ML estimates for materials that may not exist (not simulated directly):

| crystal | space group | method | result |
|---|---|---|---|
| tetragonal PbCoPtAs2 | #119 | ML-r2SCAN, quasi-harmonic to first order | mean linear thermal expansion at 300 K by r2SCAN 13.3 10⁻⁶/K |
| monoclinic TeO3 | #8 | ML-r2SCAN+rVV10 | mean linear thermal expansion at 300 K 7.8 ppm/K |
| hexagonal Sc2B2Bi | #187 | ML-r2SCAN, quasi-harmonic to first order | mean linear thermal expansion at 300 K by r2SCAN 10.8 10⁻⁶/K |
| cubic Nb3Cr3GeSi | #206 | ML-r2SCAN, quasi-harmonic to first order | mean linear thermal expansion at 300 K by r2SCAN 7.1 10⁻⁶/K |
| tetragonal Hf4NbN5 | #87 | ML-r2SCAN, quasi-harmonic to first order | mean linear thermal expansion at 300 K by r2SCAN 6.7 10⁻⁶/K |
| trigonal K3Ag3Bi2 | #164 | ML-r2SCAN+rVV10, quasi-harmonic to first order | mean linear thermal expansion at 300 K by r2SCAN 25.0 10⁻⁶/K |
| tetragonal Y4MgN4 | #97 | ML-r2SCAN, quasi-harmonic to first order | mean linear thermal expansion at 300 K by r2SCAN 8.2 10⁻⁶/K |
| Er4Sc4Nb7Si12Ru7 | Im-3m | ML-DFT (r2SCAN) | mean linear thermal expansion at 300 K 7.6 ppm/K |